Estimates, from a fitted model

For each compound: ML-estimated bandgap [eV]; ML-estimated bulk modulus [GPa]; ML-estimated characteristic Debye temperature [K]; ML-estimated formation enthalpy [eV/atom]; ML-estimated thermal conductivity κ [W/(cm K)]
Ga0.96Hg0.1Sb0.9Te0.04: 0.61 56 244 -0.19 0.0442
Sm$_2$O$_2$CN$_2$ (space group P$\bar{3}$m1): 4.3 117 300 -2.3 0.0501
B$_{0.9}$Ga$_{0.1}$As$_{0.559}$Sb$_{0.441}$: 1.4 118 506 0.03 0.62
Zn$_3$CeAs$_3$: 0.33 67 280 -0.66 0.0246
Bi$_9$Ag$_3$Zr$_6$Rb$_2$Se$_{28}$: 0.79 40.8 174 -0.8 0.00490
MgPdC$_{14}$: 2.6 119 658 0.20 0.207
AsAl$_6$S$_4$: 1.9 57 393 -0.9 0.0427
NbY$_3$S$_7$ (space group P$\bar{1}$): 1.6 68 333 -1.9 0.0105
I$_2$O$_7$: 3.1 28.2 275 -0.14 0.056
Cs$_{0.3}$Rb$_{1.7}$HfBr$_6$: 3.9 12.8 126 -1.9 0.00498
Pd(SiP)3: 1.5 103 482 -0.40 0.082
ScTePtS$_6$: 1.2 42.3 248 -0.70 0.0374
Nd$_4$FeSb$_2$Se$_{10}$: 0.68 58 214 -1.4 0.0069
Be$_2$Cl$_6$O$_7$: 4.4 11.3 219 -0.77 0.0260
Fe$_{0.0425}$Cs$_{0.1275}$ZrS$_2$: 1.3 36.1 251 -1.8 0.0190
AlSb$_{0.41}$As$_{0.59}$: 1.7 67 342 -0.44 0.246